Machine-learning estimates, not calculations

compound & system & method & remark & transition level for -1/-2 relative to the VBM [eV] \\
\hline
4H-SiC & Ni substituting for C with Al occupying one Si site as its nearest neighbour & ML-predicted HSE06 & shallow levels aren't counted & 2.57 \\